Surrogate-model predictions

Formula  Theory  Remark  Interfacial work of separation [J/m²]
orthorhombic Cu₂SnTe₃(121) on trigonal lanthanum oxide (011̄1)  ML-r2SCAN+rVV10  this method failed a lab check: work of separation  0.75
cubic actinium dihydride (111) on cubic hafnium oxide (111)  ML-r2SCAN+rVV10  this method failed a lab check: work of separation  0.95
cubic indium phosphide (100) on tetragonal zirconia(001)  ML-r2SCAN+rVV10  -  0.59
hexagonal AuSn(0001) on α2-Ti₃Al(0001)  ML-r2SCAN+rVV10  -  3.14
rutile iridium oxide (110) on tantalum nitride (112̄0) (P6̄2m)  ML-r2SCAN+rVV10  -  1.9
hexagonal zirconium(101̄1) on cubic iridium(110)  ML-r2SCAN+rVV10  -  6.26
B2 PrMg(110) on cubic lead sulfide (100)  ML-r2SCAN+rVV10  this method failed a lab check: work of separation  1.54
face-centered cubic silver(111) on tetragonal Pt₃Ge(112)  ML-r2SCAN+rVV10  -  2.5
orthorhombic molybdenum diphosphide (010) on ε-ZnO₂H₂(001)  ML-r2SCAN+rVV10  this method failed a lab check: work of separation  1.09
hexagonal Ta₂GaC(0001) on tetragonal Hf₂Ge(112)  ML-r2SCAN+rVV10  -  4.45
I41md NbAs(001) on P-421m BaTe3(001)  ML-r2SCAN+rVV10  this method failed a lab check: work of separation  1.96
Fm-3m PaAs(100) on Im-3m W(100)  ML-r2SCAN+rVV10  -  3.55
Fm-3m ZrO2(110) on Fm-3m MnS(100)  ML-r2SCAN+rVV10  -  1.46
P63/mmc Sr(0001) on P-1 HfZrO4(001) [baddeleyite (001)]  ML-r2SCAN+rVV10  this method failed a lab check: work of separation  1.42
CsCl-type NdCd(100) on cubic tantalum nitride (100)  ML-r2SCAN+rVV10  -  2
Pm-3m SrHg(111) on P-62m Pd2Si(11-21)  ML-r2SCAN+rVV10  -  1.91
MAX-phase Zr₂InN(0001) on orthorhombic platinum digermanide (110)  ML-r2SCAN+rVV10  -  3.55
Pm-3m FeRh(110) on P63/mmc Nb2GaC(0001)  ML-r2SCAN+rVV10  -  4.69
hexagonal Pt₂Si₃(0001) on cubic V₃Sb(100)  ML-r2SCAN+rVV10  -  3.29
trigonal Hf₂N₂S(0001) on rhombohedral indium monoselenide (0001)  ML-r2SCAN+rVV10  -  0.27
hexagonal strontium(0001) on cubic rubidium calcium fluoride (100)  ML-r2SCAN+rVV10  this method failed a lab check: work of separation  0.34
niobium(110) on top of corundum-structured gallium oxide (0001)  ML-r2SCAN+rVV10  this method failed a lab check: a work of adhesion's change between two substrates  1.94
cubic aluminum antimonide (110) on rhombohedral Sr₃P₂O₈(011̄2)  ML-r2SCAN+rVV10  -  0.54
Fm-3m Fe3Al(110) on Pm-3m ScPt(111)  ML-r2SCAN+rVV10  -  3.31